Estimates from a network trained on simulations for known or invented materials

* H-Y-Zr-N glass (26 at.% Y, 14 at.% Zr and 4 at.% N, balance H, ρ = 2.214 g/cm³): ML-r²SCAN+rVV10 (remark: a learned potential made the glass) elastic modulus 95 GPa
* B-W glass (49 at.% W, balance B): ML-r²SCAN (remark: a learned potential made the glass; the modulus is about 15% above a fully relaxed glass's) elastic modulus 283 GPa
* hafnium silicon barium oxide glass (Si/(Hf+Si+Ba) = 0.32, Ba/(Hf+Si+Ba) = 0.16): ML-r²SCAN+rVV10 (remark: a learned potential made the glass) elastic modulus 89 GPa
* TeBaON glass (35 at.% Te, 3 at.% Ba, 39.6 at.% O and 22.3 at.% N): ML-r²SCAN+rVV10 (remark: a learned potential made the glass) elastic modulus 40.9 GPa
* SiN0.19 glass (ρ = 2.555 g/cm³): ML-r²SCAN+rVV10 (remark: a learned potential made the glass) elastic modulus 138 GPa
* SiAlON glass (26.8 at.% Si, 15.7 at.% Al, 18.4 at.% O and 39.1 at.% N): ML-r²SCAN+rVV10 (remark: a learned potential made the glass) elastic modulus 206 GPa
* SiMgON glass (34.7 at.% Si, 1.1 at.% Mg, 52.1 at.% O and 12.2 at.% N): ML-r²SCAN+rVV10 (remark: a learned potential made the glass) elastic modulus 98 GPa
* Te-Sb-Ge glass (27 at.% Sb and 13 at.% Ge, balance Te): ML-r²SCAN+rVV10 (remark: a learned potential made the glass) elastic modulus 21.5 GPa
* lanthanum hafnium bismuth oxide glass (Hf/(La+Hf+Bi) = 0.32, Bi/(La+Hf+Bi) = 0.2): ML-r²SCAN+rVV10 (remark: a learned potential made the glass) elastic modulus 83 GPa
* amorphous Ge23Sb4Se43Te30: ML-r²SCAN+rVV10 (remark: a learned potential made the glass) elastic modulus 16.8 GPa
* Te-Se-Ge glass (39 at.% Se and 21 at.% Ge, balance Te): ML-r²SCAN+rVV10 (remark: a learned potential made the glass) elastic modulus 16.5 GPa
* AlCaSiON glass (31.2 at.% Al, 5.9 at.% Ca, 5.1 at.% Si, 48 at.% O and 9.8 at.% N): ML-r²SCAN+rVV10 (remark: a learned potential made the glass) elastic modulus 138 GPa